Calculated results with some random noise added

When interstitial Zn, q = +2 in GeO2 (α-quartz) is calculated with approximate HSE06, the migration barrier (along [0 0 1]) is 0.11 eV.
When diffusing B interstitials in charge state -1 in Cu2O (Pn-3m) (cuprite) is calculated with approximate r2SCAN (remark: The program warned of excitonic_instability at the lowest form or on the highest hop, so an electronic state may not be the lowest; The lowest form's or the saddle's largest moves, in the smaller cell and then in HSE06, add up to over 0.8 Å, so HSE06's value is less sure), the migration barrier (in all three dimensions) is 1.79 eV.
We ran approximate HSE06 on interstitially diffusing B carrying total charge -1 in GaAs (zinc-blende) and found that its activation energy for migration (in all three dimensions) is 0.93 eV.
We ran approximate HSE06 on Co atom at an interstitial site, q = +1 in BAs (F-43m) (zinc-blende, unpaired electrons: 2) and found that its kinetic barrier to long-range diffusion (in all three dimensions) is 1.79 eV.